Ba2SiO4 (I-42d), Bi on Si's site
functional: an ML model of the study of a defect (r²SCAN, against HSE06's band edges)
remark: further charges may be stable
defect formation energy at mid-gap under the most favorable growth conditions: 1.4 eV